Calculated results with some random noise added

Calculations on S at an O site beside N in place of one O atom in monoclinic Ga2O3 with approximate HSE06 yield a ε(+1/-1) above the valence band maximum of 3.21 eV. With approximate HSE06, we obtain for a S_O substitution beside Hf in place of one Si atom in alpha-quartz SiO2 [P3221] (remark: some electrons of Hf_Si–S_O(-2) may be the host's own; the host may rearrange around Hf_Si–S_O(-2)) a 0/-2 level relative to the VBM of 6.75 eV. With approximate HSE06, we obtain for a nearest-neighbor pair of a V_Si vacancy and Sc replacing a Si atom in 4H-SiC (remark: Sc_Si–v_Si(-3) can rearrange into a lower defect; Sc_Si–v_Si(-4) may not be converged; Sc_Si–v_Si can rearrange into a lower defect) a location of ε(-3/-4) above the valence band edge of 2.95 eV. With approximate HSE06, we obtain for C on the N site paired with a vacancy on the N site in sinoite (Si2N2O) (remark: C_N–v_N can rearrange into a lower defect) a transition level above valence band (-1/-2) of 4.21 eV. With approximate HSE06, we obtain for a nearest-neighbor pair of Ga substituting for Hf and substitutional F on the O sublattice in HfZrO4 [Pc] (an ordered alloy) a thermodynamic +1/0 level above the valence band of 0.7 eV. With approximate HSE06, we obtain for a F atom occupying an O site next to F on the O site in bixbyite Y2O3 a transition level above valence band (-1/-2) of 5.85 eV. Calculations on the Ge_Zr-Si_Zr pair in monoclinic ZrO2 [P21/c] with approximate HSE06 yield a transition level above valence band (0/-2) of 3.75 eV. With approximate HSE06, we obtain for a single Ti atom replacing Hf and N at a site normally held by O side by side in monoclinic HfO2 a ε(+3/+2) − E_V of 1.37 eV. Calculations on Y occupying one Al site in the first coordination shell of the Be_Al substitutional defect in wurtzite AlN [P63mc] with approximate HSE06 (remark: the host may rearrange around Be_Al–Y_Al(+1)) yield a position of the +1/0 level above the VBM of 0.58 eV. Calculations on one Al atom in place of a host Mg atom and N substituting for O side by side in MgO [Fm-3m] with approximate HSE06 (remark: Al_Mg–N_O(+4) may not be converged) yield a thermodynamic +4/+2 level above the valence band of 0.42 eV. Calculations on lanthanum in place of one aluminum atom paired with a H_i interstitial in α-Al2O3 with approximate HSE06 (remark: the host may rearrange around La_Al–H_i(+3)) yield an energy of the +3/+2 transition above the valence band top of -0.31 eV. Calculations on the nearest-neighbour pair of the W-on-In substitution and a single N atom replacing O in bixbyite In2O3 with approximate HSE06 yield a transition level above valence band (+4/+2) of 0.27 eV.